Machine-learning estimates for known or invented materials.

With ML-r2SCAN, we obtain for TiGe7O16 in Immm a phonon free energy Fph(600 K) of -2 meV per atom.

With ML-r²SCAN+rVV10, we obtain for tetragonal Ag2CuVTe4 in P42/m a phonon free energy Fph(600 K) of -219 meV per atom.

Calculations on triclinic Sm6Hf2Fe2GeO18 in P1 with ML-r²SCAN+U+rVV10 yield a phonon free energy Fph(600 K) of -61 meV per atom.

Calculations on rhombohedral NdH2Br in R-3m with ML-r²SCAN+rVV10 yield a phonon free energy Fph(600 K) of -19 meV per atom.

Calculations on hexagonal MoZr3N2 in P63/mmc with ML-r2SCAN yield a phonon free energy Fph(600 K) of -78 meV per atom.

Calculations on CuSiO3 in P21/c with ML-r2SCAN yield a phonon free energy Fph(600 K) of -6 meV per atom.

Calculations on MnCo2As in I4/mmm with ML-r2SCAN yield a phonon free energy Fph(600 K) of -129 meV per atom.

Calculations on orthorhombic Ba2CdBiSb in Cmc21 with ML-r²SCAN+rVV10 yield a phonon free energy Fph(600 K) of -266 meV per atom.

With ML-r2SCAN, we obtain for tetragonal K2BeO2 in I4/mmm a phonon free energy Fph(600 K) of -84 meV per atom.

With ML-r²SCAN+rVV10, we obtain for trigonal Ca2GeBr6 in P-31m a phonon free energy Fph(600 K) of -224 meV per atom.

With ML-r2SCAN, we obtain for cubic elpasolite Cs2KYF6 a phonon free energy Fph(600 K) of -184 meV per atom.

Calculations on LaCo3C in Pm-3m with ML-r2SCAN yield a phonon free energy Fph(600 K) of -122 meV per atom.

Calculations on Sr4Ti2P3S11 in P2/m with ML-r²SCAN+rVV10 yield a phonon free energy Fph(600 K) of -126 meV per atom.

With ML-r²SCAN+rVV10, we obtain for BaCa3Te4 in Pm-3m a phonon free energy Fph(600 K) of -222 meV per atom.

Calculations on orthorhombic Ta3BC in Cmcm with ML-r2SCAN yield a phonon free energy Fph(600 K) of -67 meV per atom.

With ML-r2SCAN, we obtain for orthorhombic CaCuNi14O16 in Pmmm a phonon free energy Fph(600 K) of -50 meV per atom.

With ML-r²SCAN+U, we obtain for monoclinic TaW3O12(NO2) in C2 a phonon free energy Fph(600 K) of -31 meV per atom.

With ML-r2SCAN, we obtain for rhombohedral NaCa3BiO6 in R-3c a phonon free energy Fph(600 K) of -75 meV per atom.

With ML-r2SCAN, we obtain for tetragonal FeCoCu6Te8 in P4/mbm a phonon free energy Fph(600 K) of -208 meV per atom.

Calculations on orthorhombic AgAlTe2 in Ibam with ML-r²SCAN+rVV10 yield a phonon free energy Fph(600 K) of -218 meV per atom.

With ML-r2SCAN, we obtain for triclinic K3V3CdO10 in P1 a phonon free energy Fph(600 K) of -83 meV per atom.

Calculations on trigonal BaNiFe4O8 in P3m1 with ML-r²SCAN+U yield a phonon free energy Fph(600 K) of -54 meV per atom.

Calculations on tetragonal Pm6FePS10 in I41/amd with ML-r²SCAN+rVV10 yield a phonon free energy Fph(600 K) of -145 meV per atom.

Calculations on PbNbO4 in P-1 with ML-r2SCAN yield a phonon free energy Fph(600 K) of -74 meV per atom.